At the ML-DFT-r2SCAN level, Ba2ScIr4Ge3 (P1) shows an energy of formation including the spin-orbit interaction of -0.67 eV atom⁻¹.
According to ML-DFT-r2SCAN, La2Ti11Bi6 (I-4m2) has an energy of formation including the spin-orbit interaction of -0.33 eV atom⁻¹.
At the ML-DFT-r2SCAN level, LaZn5SnSb3Au11 (R3m) shows an energy of formation including the spin-orbit interaction of -0.25 eV atom⁻¹.
According to ML-DFT-r2SCAN, Mg4RhPtIn2 (P-6m2) has an energy of formation including the spin-orbit interaction of -0.51 eV atom⁻¹.
According to ML-r2SCAN+rVV10, Ag2Te2Se3 (P-1) has an energy of formation including the spin-orbit interaction of 0.00 eV atom⁻¹.
At the ML-DFT-r2SCAN level, Y3MnSi3Pt2Au11 (P1) shows an energy of formation including the spin-orbit interaction of -0.56 eV atom⁻¹.
According to ML-DFT-r2SCAN, Ba4Bi3SnO12 (R-3) has an energy of formation including the spin-orbit interaction of -2.04 eV atom⁻¹.
At the ML-r2SCAN+rVV10 level, Ni2HgGeTe4 (I-42m) shows an energy of formation including the spin-orbit interaction of -0.06 eV atom⁻¹.
At the ML-DFT-r2SCAN level, BiMgO3 (P-1) shows an energy of formation including the spin-orbit interaction of -1.71 eV atom⁻¹.
At the ML-DFT-r2SCAN level, WIr5 (Cmmm) shows an energy of formation including the spin-orbit interaction of -0.21 eV atom⁻¹.
According to ML-DFT-r2SCAN, Li2AuFeO2 (P-3m1) has an energy of formation including the spin-orbit interaction of -1.41 eV atom⁻¹.
At the ML-DFT-r2SCAN level, Y6TmMg2Zn2Sn (P-3m1) shows an energy of formation including the spin-orbit interaction of -0.32 eV atom⁻¹.
At the ML-DFT-r2SCAN level, CaF2Al2 (I4/mmm) shows an energy of formation including the spin-orbit interaction of -2.20 eV atom⁻¹.
According to ML-r2SCAN+rVV10, Sc6Te2S (C2/m) has an energy of formation including the spin-orbit interaction of -1.10 eV atom⁻¹.
At the ML-DFT-r2SCAN level, Y2MgAs2 (C2/m) shows an energy of formation including the spin-orbit interaction of -1.23 eV atom⁻¹.
At the ML-DFT-r2SCAN level, IrPd2Au2 (P21/m) shows an energy of formation including the spin-orbit interaction of 0.04 eV atom⁻¹.
According to ML-DFT-r2SCAN, AuRuPtSi (I-4m2) has an energy of formation including the spin-orbit interaction of -0.22 eV atom⁻¹.
At the ML-DFT-r2SCAN level, Nb5WOs2 (P-4m2) shows an energy of formation including the spin-orbit interaction of -0.28 eV atom⁻¹.
According to ML-DFT-r2SCAN, Mn3VIr4 (Pmmm) has an energy of formation including the spin-orbit interaction of -0.48 eV atom⁻¹.
According to ML-DFT-r2SCAN, TiAlCrO6 (P42nm) has an energy of formation including the spin-orbit interaction of -2.62 eV atom⁻¹.
At the ML-DFT-r2SCAN level, YOsPLa (P4/nmm) shows an energy of formation including the spin-orbit interaction of -0.93 eV atom⁻¹.
At the ML-DFT-r2SCAN level, IrNi3Pd2 (Cmmm) shows an energy of formation including the spin-orbit interaction of 0.07 eV atom⁻¹.
According to ML-DFT-r2SCAN, RuCu2Ga6 (P-3m1) has an energy of formation including the spin-orbit interaction of -0.10 eV atom⁻¹.
According to ML-DFT-r2SCAN, Ca2Cu2NP (P-6m2) has an energy of formation including the spin-orbit interaction of -0.85 eV atom⁻¹.
At the ML-DFT-r2SCAN level, ZrCu4Au (F-43m) shows an energy of formation including the spin-orbit interaction of -0.27 eV atom⁻¹.
According to ML-r2SCAN+rVV10, La5SmSb3As3 (I-4m2) has an energy of formation including the spin-orbit interaction of -1.64 eV atom⁻¹.
At the ML-DFT-r2SCAN level, Sr3Hf2Zn6Ge6Ir2 (P-1) shows an energy of formation including the spin-orbit interaction of -0.48 eV atom⁻¹.
At the ML-r2SCAN+rVV10 level, Cs16Ta7In7TeSe30 (I-42m) shows an energy of formation including the spin-orbit interaction of -1.17 eV atom⁻¹.
At the ML-DFT-r2SCAN level, La4VN5 (I4) shows an energy of formation including the spin-orbit interaction of -1.43 eV atom⁻¹.
According to ML-DFT-r2SCAN, In2WN4 (P31) has an energy of formation including the spin-orbit interaction of -0.21 eV atom⁻¹.
According to ML-r2SCAN+rVV10, CuZnSiPSe2 (I-42d) has an energy of formation including the spin-orbit interaction of -0.42 eV atom⁻¹.
According to ML-DFT-r2SCAN, GeAlIO6 (P42nm) has an energy of formation including the spin-orbit interaction of -1.57 eV atom⁻¹.